# Machine-learning estimates (not simulated directly)

ML-r2SCAN+rVV10 with HSE06 band edges predicts that a face-centered cubic Au(100) contact on hexagonal SrIn₂P₂(0001) (remark: this method failed a lab check) has an electron barrier of 0.97 eV. ML-HSE06 with spin–orbit coupling gives the interface of Mg₀.₃₇₅Cd₀.₁₂₅Zn₀.₅O with In₀.₂₅Al₀.₁₂₅Ga₀.₆₂₅N, strained to Al₀.₇₅Ga₀.₂₅N (0001) (remark: this method failed a lab check) a hole barrier from the first layer into the second of -0.40 eV.